Estimated by a model fitted to DFT

crystal	method	remark	result
cubic KCl (110) on top of cubic CsF (110)	ML-r2SCAN+rVV10	-	separation work 0.69 J/m2
Ru(0001) on CaMoO4(112) (scheelite structure)	ML-r2SCAN+rVV10	this method failed a lab check: a work of adhesion's change between two substrates	ideal work of separation (W$_{sep}$) 1.03 J/m2
Pb(001) on Ta2Si(101) (CuAl2 structure)	ML-r2SCAN+rVV10	this method has passed no lab check, and failed one on pairs that react	ideal work of separation (W$_{sep}$) 1.76 J/m2
Pnma Pt2Ge3(100) on P6/mmm SrAg5(10-10)	ML-r2SCAN+rVV10	-	separation work 1.97 J/m2
monoclinic MoO$_2$ (100) on top of spinel Mg$_2$GeO$_4$ (111)	ML-r2SCAN+rVV10	this method failed a lab check: work of separation	separation work 2.79 J/m2
Au(001) on CaCO3(10−14) (calcite structure)	ML-r2SCAN+rVV10	this method failed a lab check: a work of adhesion's change between two substrates	ideal work of separation (W$_{sep}$) 0.57 J/m2
trigonal Te (10$\bar{1}$0) on top of tetragonal AgAlS$_2$ (101)	ML-r2SCAN+rVV10	-	separation work 0.45 J/m2
cubic PtAl (110) on top of tetragonal FeNi (001)	ML-r2SCAN+rVV10	-	separation work 3.41 J/m2